Estimates for ideal, clean interfaces

1. bcc Li(110) covered by monoclinic TaAs₂(20-1): ML-predicted r2SCAN+rVV10 ideal work of separation (W_sep) 2.2 J/m2
2. cubic SrSe(100) covered by rhombohedral Bi₄Se₃(0001): ML-predicted r2SCAN+rVV10 (remark: this method failed a lab check: work of separation) ideal work of separation (W_sep) 0.3 J/m2
3. rhombohedral RbTmS₂(10-14) covered by fcc Al(111): ML-predicted r2SCAN+rVV10 (remark: this method failed a lab check: work of separation) ideal work of separation (W_sep) 0.8 J/m2
4. hexagonal Ru(0001) covered by cubic Ir(100): ML-predicted r2SCAN+rVV10 ideal work of separation (W_sep) 5.8 J/m2
5. cubic Pd₁₆S₇(110) covered by cubic YSb(100): ML-predicted r2SCAN+rVV10 ideal work of separation (W_sep) 2 J/m2
6. tetragonal PbTiO₃(210) covered by zinc-blende BeTe(110): ML-predicted r2SCAN+rVV10 ideal work of separation (W_sep) 0.8 J/m2
7. Fm-3m ZrC(100) on R3m MoS2(0001): ML-predicted r2SCAN+rVV10 (remark: this method failed a lab check: work of separation) ideal work of separation (W_sep) 0.6 J/m2
8. interface between NiAl(110) and Mo₂N(101) (anti-anatase type): ML-predicted r2SCAN+rVV10 (remark: this method has passed no lab check, and failed one on pairs that react) separation work 3 J/m2
9. interface between Sn(100) and PbWO₄(101) (scheelite type): ML-predicted r2SCAN+rVV10 (remark: this method failed a lab check: a work of adhesion's change between two substrates) separation work 0.4 J/m2
10. interface between Y(0001) and Ti-terminated CaTiO₃(010) (orthorhombic perovskite type): ML-predicted r2SCAN+rVV10 (remark: this method failed a lab check: a work of adhesion's change between two substrates) separation work 2.7 J/m2
11. tetragonal InGaAs₂(112) [zincblende (110)] covered by TaN(11-20) [P-6m2]: ML-predicted r2SCAN+rVV10 (remark: this method failed a lab check: work of separation) ideal work of separation (W_sep) 1.9 J/m2
12. hexagonal Co(0001) covered by CsCl-type LiTl(110): ML-predicted r2SCAN+rVV10 ideal work of separation (W_sep) 2.2 J/m2